About these data: all values are estimated by a machine-learned model of the named method and are neither calculated nor measured. Some random noise has been added.

In ML-predicted r2SCAN meta-GGA, the best-site segregation energy (interface minus semiconductor interior) associated with a single In atom replacing Si sitting between the HfSn film and the silicon(100) surface (remark: an idealized interface) is -1.2 eV.
Question: For Sr_La-O_i in hexagonal La2O3 (P-3m1), what is the binding energy (isolated defects minus complex) for neutral defects in ML-predicted HSE06 hybrid DFT? Answer: 0.47 eV.
According to ML-predicted r2SCAN meta-GGA, the bulk-to-interface segregation energy for Sb substituting for Si at the buried interface of amorphous HfO1.22N0.52-covered SiGe(100) (remark: an idealized interface; a learned potential made the glass) equals -0.3 eV.
The ML-predicted HSE06 hybrid DFT functional places the E_bind for neutral pair from neutral constituents (energy cost of separating the pair) for an interstitial Sc atom neighboring substitutional Cl on the O site in α-stannous oxide (P4/nmm) at -0.5 eV.
Method: ML-predicted HSE06 hybrid DFT; property: binding energy (energy released when two neutral defects form a neutral pair); structure: the S adatom taken up by a vacancy left by a missing W atom in single-layer tungsten disulfide; value: 1.9 eV.
The ML-predicted r2SCAN meta-GGA value of the segregation energy (dopant energy at the best interface site minus that inside the semiconductor) for an interface between nickel monosilicide and germanium(100) containing a substitutional Mg atom (remark: an idealized interface) is -2.4 eV.
Based on ML-predicted r2SCAN meta-GGA, the segregation energy for P substituting for Si at the boundary between silicon(110) and a film of ScSn2 (remark: an idealized interface) is estimated at about -0.9 eV.
ML-predicted HSE06 hybrid DFT puts the binding energy (positive if they attract) (between neutral defects) for Fe_i-O_N in gallium(III) nitride at 0.8 eV.
With ML-predicted r2SCAN meta-GGA, the interfacial work of separation for nickel(001) bonded to ruthenium dioxide (100) with C at 9.0 atoms per nm² in between (remark: not checked against measurements) is about 1.37 J/m².
If ML-predicted r2SCAN meta-GGA is used for lithium(110) in contact with Nb-terminated niobium diboride (0001) across an interface containing O at a coverage of 0.30 ML (remark: not checked against measurements), the resulting work of separation is 2.24 J/m².
Next is C on the O site next to Pt at an interstitial site ($\mathrm{C_{O}}$–$\mathrm{Pt_{i}}$) in monoclinic ZrO$_2$ (P2$_1$/c), where ML-predicted HSE06 hybrid DFT puts the binding energy (positive if they attract) (between neutral defects) at 4.4 eV.
In ML-predicted r2SCAN meta-GGA, the work of separation (relaxed, with the impurity staying on whichever surface gives the lower energy) associated with the titanium nitride (001)/Mo-terminated dimolybdenum boride (001) interface with Mn at 0.38 monolayer coverage (remark: not checked against measurements) is about 2.8 J/m².
Based on ML-predicted HSE06 hybrid DFT, the binding energy (neutral pair from neutral constituents, positive means attraction) for the Li_Ge-Ti_Ge associate in germanium (Ge) is estimated at 2.2 eV.
We consider interstitial S next to interstitial Ta in cubic Y2O3 (Ia-3), for which the ML-predicted HSE06 hybrid DFT association energy (neutral pair from neutral constituents, energy released on pairing) is 5.5 eV.
The ML-predicted HSE06 hybrid DFT functional places the binding energy of the complex (energy cost of separating the pair) for neutral defects for the complex formed by Ni in an interstitial position and a vacant S site in molybdenite (MoS2) (P63/mmc) at about 1.18 eV.
